Neural-network predictions (not calculations)

With ML-r2SCAN, quasi-harmonic to first order, we obtain for KSrBi (Pnma) a r2SCAN-calculated average linear thermal expansivity at T = 300 K of 20.5 ×10⁻⁶ K⁻¹.
With ML-HSE06, we obtain for WO2F5 (Immm) an estimated energy gap of 1.52 eV.
With ML-r2SCAN, we obtain for BaSO4 (I-42m) a low-frequency dielectric constant of 7.6.
Calculations on a film of trigonal La2O2S(01-11) on orthorhombic CaBr2(110) with ML-r2SCAN+rVV10 with HSE06 band edges yield a VBM of La2O2S relative to CaBr2 of 1.32 eV.
Calculations on InP/In0.3125Al0.625Ga0.0625As0.5Sb0.5, strained to InP (001) with ML-HSE06+SOC (remark: this method failed a lab check) yield a VBM of InP relative to In0.3125Al0.625Ga0.0625As0.5Sb0.5 of -0.70 eV.
With ML-LDA, we obtain for a neutral N-site vacancy (V_N) in Sn7Ti20GeN8 (P6_3/mmc) (nitrogen chemical potential at its upper limit) an E_f of 4.07 eV.
With ML-r2SCAN, we obtain for Al6CuBa (P4/mmm) a plasma frequency ωp of 4.44 eV.
With ML-HSE06, we obtain for In2Sc3Ca2RbTe8 (C2/m) an estimated energy gap of 0.72 eV.
With ML-r2SCAN+rVV10, we obtain for NiAl(110) on a TiSi-terminated Mn5Si3-type Ti5Si3(0001) substrate (remark: this method failed a lab check) a reversible work per unit area to separate the interface into two free surfaces of 3.01 J m-2.
Calculations on Pb16Zr7ThO48 (P-31m) with ML-r2SCAN yield a r2SCAN high-frequency relative permittivity of 5.67.
With ML-r2SCAN, we obtain for the (111) surface of YPd (Cmcm) a specific surface energy of 1.13 J m-2.
With ML-HSE06+SOC, we obtain for ZnxCd1−xSe (x = 0.4375)/Al0.3125Ga0.6875As0.125Sb0.875, strained to InP (001) (remark: this method failed a lab check) a VBM of Zn0.4375Cd0.5625Se relative to Al0.3125Ga0.6875As0.125Sb0.875 of -1.51 eV.